Values estimated by a neural network (not calculations):

Crystal, Space group, Method, Calculated density [g/cm^3]
SCu2Ir2, I4/mmm, ML-DFT-r2SCAN, 13